# Predictions of a model fitted to DFT (not simulated directly)

- K2Ba2Ge4SO12 in #160: ML-DFT (r2SCAN) effective mass of holes 6.4 mₑ
- Al10Si2O19 in #6: ML-r²SCAN+rVV10 effective mass of holes 8.4 mₑ
- BaSrPuO6 in #149: ML-r²SCAN, averaged at 300 K, over all directions mean hole effective mass mh* 7.9 mₑ
- Fr2CsYbF6 in #225: ML-DFT (r2SCAN) effective mass of holes 23.8 mₑ
- RbScPuCl6 in #163: ML-r²SCAN+U+rVV10 effective mass of holes 34 mₑ
- K2AgYI6 in #146: ML-r²SCAN+rVV10 effective mass of holes 2.07 mₑ
- CuPF5 in #15: ML-r²SCAN+rVV10 effective mass of holes 7.1 mₑ
- BaSr2Cu4GeS8 in P63/mmc: ML-r²SCAN+rVV10 effective mass of holes 1.44 mₑ
- scandium tantalate (ScTaO4) in #36: ML-DFT (r2SCAN) effective mass of holes 2.82 mₑ
- C12H8Cl5PbO in #2: ML-r²SCAN+rVV10 effective mass of holes 4.7 mₑ
- GaHF4 in P-62m: ML-r²SCAN+rVV10 effective mass of holes 8.1 mₑ
- KNdS2 in R-3m: ML-r²SCAN+rVV10 effective mass of holes 1.06 mₑ